# Approximate values from a learned model for known or invented materials (not first-principles results)

At the ML-DFT-HSE06 level, Ta5Mn4GaGe2 in R3, No. 146 shows a predicted band gap Eg of 0.0 eV.
According to ML-G0W0 with spin-orbit coupling, MgAl2Se4 in R-3m has a predicted band gap Eg of 2.7 eV.
According to ML-DFT-HSE06, In2W3Mo3S6 in P-6, No. 174 has a predicted band gap Eg of 0.1 eV.
At the ML-DFT-HSE06 level, Ba2NiSbO6 in Fm-3m, No. 225 shows a predicted band gap Eg of 0.0 eV.
At the ML-DFT-HSE06 level, Rb9TeH21Os3Pb in P-1, No. 2 shows a predicted band gap Eg of 2.8 eV.
According to ML-DFT-HSE06, Ca5NpP5 in C2/m, No. 12 has a predicted band gap Eg of 0.9 eV.
According to ML-G0W0 with spin-orbit coupling, Mg2CdTe3 in Cmc21, No. 36 has a predicted band gap Eg of 3.1 eV.
According to ML-DFT-HSE06, Am2O2Te in P-3m1, No. 164 has a predicted band gap Eg of 0.0 eV.
According to ML-DFT-HSE06, ScAsSe in P4/nmm, No. 129 has a predicted band gap Eg of 0.0 eV.
According to ML-HSE06+D3, GeSi4H2I in C2/m, No. 12 has a predicted band gap Eg of 1.8 eV.
At the ML-GW (G0W0 from HSE06) level, RbK2Cl3 in P-421m, No. 113 shows a predicted band gap Eg of 8.7 eV.
At the ML-DFT-HSE06 level, Rb4HgBi2 in P1, No. 1 shows a predicted band gap Eg of 0.8 eV.
According to ML-GW (G0W0 from r2SCAN), BiSiS3 in P-31m has a predicted band gap Eg of 1.9 eV.
At the ML-DD-r2SCANH with spin-orbit coupling level, SrCa7In16O32 in P-43m shows a predicted band gap Eg of 4.5 eV.
According to ML-DFT-HSE06, La5Hf2N10F3 in C2/m, No. 12 has a predicted band gap Eg of 1.6 eV.
According to ML-DFT-HSE06, CuGeAsTe in P1, No. 1 has a predicted band gap Eg of 0.2 eV.